- RbSmSe2(10-14)/Cu(100): ML-r2SCAN+rVV10 (remark: this method failed a lab check) work of separation 1.15 J/m²
- RbLuSe2(0001)/Ba2ZrO4(001): ML-r2SCAN+rVV10 (remark: this method failed a lab check) work of separation 0.27 J/m²
- P4/n SrBr2(001) on Pmmn CuTe(001): ML-r2SCAN+rVV10 (remark: this method failed a lab check) work of separation 0.24 J/m²
- NiSb(0001)/Sb2S3(100): ML-r2SCAN+rVV10 (remark: this method failed a lab check) work of separation 1.71 J/m²